{"compound": "HfScSn₃Ge", "space_group": "P2/m, monoclinic", "method": "ML-r²SCAN", "C13 [GPa]": 50}
{"compound": "LaTi2Ga9", "space_group": "P-62m", "method": "ML-r²SCAN", "C13 [GPa]": 57}
{"compound": "SrCeCu₂Ge₂", "space_group": "P3̄m1, trigonal", "method": "ML-r²SCAN", "C13 [GPa]": 40}
{"compound": "Sc₂BaAl₉", "space_group": "P4/mmm, tetragonal", "method": "ML-r²SCAN", "C13 [GPa]": 38}
{"compound": "Ca₂CoCuPd", "space_group": "P2₁/m, monoclinic", "method": "ML-r²SCAN", "C13 [GPa]": 37}
{"compound": "Sr₃Y₂Au₄", "space_group": "C2/m, monoclinic", "method": "ML-r²SCAN", "C13 [GPa]": 31}
{"compound": "YAl₂Zn₃Ni₂Mo₆Pt₄", "space_group": "P4̄m2, tetragonal", "method": "ML-r²SCAN", "C13 [GPa]": 149}
{"compound": "SrLi6Y5Pd2Rh4", "space_group": "I4/mmm", "method": "ML-r²SCAN", "C13 [GPa]": 40}
{"compound": "Mn₆AuSi", "space_group": "Amm2, orthorhombic", "method": "ML-r²SCAN", "C13 [GPa]": 57}
{"compound": "Ca₁₃Pt₂", "space_group": "P1̄, triclinic", "method": "ML-r²SCAN", "C13 [GPa]": 14}
{"compound": "Co₁₉Ge₁₂", "space_group": "P1, triclinic", "method": "ML-r²SCAN", "C13 [GPa]": 104}
{"compound": "CuWB₄", "space_group": "Pbam, orthorhombic", "method": "ML-r²SCAN", "C13 [GPa]": 133}
{"compound": "Ag₂HgSiS₄", "space_group": "I4̄2m, tetragonal", "method": "ML-r²SCAN", "C13 [GPa]": 54}
{"compound": "B₁₂H₁₄Cl₂I₄N₂Pb", "space_group": "P2₁/c, monoclinic", "method": "ML-r2SCAN+rVV10", "C13 [GPa]": 10}
{"compound": "La4GeBiSe2", "space_group": "P21", "method": "ML-r2SCAN+rVV10", "C13 [GPa]": 43}
{"compound": "Ag₃Au₂Ga", "space_group": "Pmm2, orthorhombic", "method": "ML-r²SCAN", "C13 [GPa]": 96}
{"compound": "YCuCo", "space_group": "P6₃/mmc, hexagonal", "method": "ML-r²SCAN", "C13 [GPa]": 60}
{"compound": "SrIn₂IrZn", "space_group": "P4/mmm, tetragonal", "method": "ML-r²SCAN", "C13 [GPa]": 24}
{"compound": "LaScTeO₂", "space_group": "P1̄, triclinic", "method": "ML-r²SCAN", "C13 [GPa]": 48}
{"compound": "Zr₃In₂Al", "space_group": "P4/mmm, tetragonal", "method": "ML-r²SCAN", "C13 [GPa]": 78}
{"compound": "Ba₃Au₄As₄", "space_group": "C2/m, monoclinic", "method": "ML-r²SCAN", "C13 [GPa]": 39}
{"compound": "Mg₄Co₃Au", "space_group": "P4/mmm, tetragonal", "method": "ML-r²SCAN", "C13 [GPa]": 62}
{"compound": "La₂CuBP₂SO", "space_group": "P4̄m2, tetragonal", "method": "ML-r²SCAN", "C13 [GPa]": 65}
{"compound": "Mg₂Zn₄Cd₉Hg₃Te₆Se₁₂", "space_group": "I4̄, tetragonal", "method": "ML-r²SCAN", "C13 [GPa]": 41}